1. LaTe2I2 (C2/m): ML-HSE06 predicted band-gap energy 0.91 eV
2. monoclinic GeSbP (Pm, no. 6): ML-HSE06 predicted band-gap energy 0.20 eV
3. monoclinic Tl₂LaCeS₄ (P2/m, no. 10): ML-HSE06 predicted band-gap energy 2.71 eV
4. orthorhombic NiVTe₅ (Cmcm, no. 63): ML-HSE06 predicted band-gap energy 0.00 eV
5. tetragonal InB₄Sb₅ (I4̄, no. 82): ML-HSE06 predicted band-gap energy 0.98 eV
6. cubic Li₂ZnF₄ (Fd3̄m, no. 227): ML-HSE06 predicted band-gap energy 7.70 eV
7. orthorhombic CoInSn (Pnma, no. 62): ML-HSE06 predicted band-gap energy 0.00 eV
8. monoclinic LuBa₆O₈Cl (C2/c, no. 15): ML-HSE06 predicted band-gap energy 3.97 eV